Estimated by a model fitted to DFT

| formula | method | remark | interfacial work of separation [J/m2] |
|---|---|---|---|
| Pm-3m TbZn(111) on P63/mcm Zr5Al3C(0001) | ML-estimated r²SCAN+rVV10 | - | 3.2 |
| Ru$_{2}$B$_{3}$(10$\bar{1}$0) (P6$_{3}$/mmc) on a Na$_{3}$OCl(110) (Pm$\bar{3}$m) substrate | ML-estimated r²SCAN+rVV10 | this method failed a lab check: work of separation | 0.89 |
| P4/mmm FePd(101) on Pm-3m KMgF3(100) | ML-estimated r²SCAN+rVV10 | this method failed a lab check: work of separation | 0.58 |
| P63/mmc TlInS2(0001) on Pnma SnS(100) | ML-estimated r²SCAN+rVV10 | - | 0.26 |
| Cs$_{2}$PbCl$_{6}$(100) (Fm$\bar{3}$m) on a CaTe(100) (Fm$\bar{3}$m) substrate | ML-estimated r²SCAN+rVV10 | - | 0.15 |
| CaTi$_{2}$O$_{4}$(001) (Cmcm) on a NiAs(10$\bar{1}$0) (P6$_{3}$/mmc) substrate | ML-estimated r²SCAN+rVV10 | - | 1.81 |
| Al(110) (Fm$\bar{3}$m) on a ScRh$_{3}$(100) (Pm$\bar{3}$m) substrate | ML-estimated r²SCAN+rVV10 | - | 5.44 |
| AgMg(110)/N-terminated TaN(0001) (tungsten carbide structure) interface | ML-estimated r²SCAN+rVV10 | this method has passed no lab check, and failed one on pairs that react | 3.34 |
| ZrGe(001) (Pnma) on an Ir(111) (Fm$\bar{3}$m) substrate | ML-estimated r²SCAN+rVV10 | - | 3.98 |
| VN(100) (Fm$\bar{3}$m) on a TaN(10$\bar{1}$0) (P$\bar{6}$2m) substrate | ML-estimated r²SCAN+rVV10 | - | 3.64 |
| P63/mmc Hf(10-10) on P42/mnm TaO2(101) | ML-estimated r²SCAN+rVV10 | - | 3.26 |
| Ti$_{3}$SiC$_{2}$(0001) (P6$_{3}$/mmc) on a HfIr$_{3}$(111) (Pm$\bar{3}$m) substrate | ML-estimated r²SCAN+rVV10 | - | 5.01 |
| RbLaO$_{2}$(0001) (R$\bar{3}$m) on a CaH$_{2}$(100) (Pnma) substrate | ML-estimated r²SCAN+rVV10 | - | 0.26 |
| LaGa$_{2}$(0001) (P6/mmm) on an Yb(111) (Fm$\bar{3}$m) substrate | ML-estimated r²SCAN+rVV10 | - | 2.24 |
| Pm-3m LaZn(100) on R-3m HgIn(10-14) | ML-estimated r²SCAN+rVV10 | - | 2.14 |
| NbIr$_{3}$(111) (Pm$\bar{3}$m) on a ZrMo$_{2}$(111) (Fd$\bar{3}$m) substrate | ML-estimated r²SCAN+rVV10 | - | 5.85 |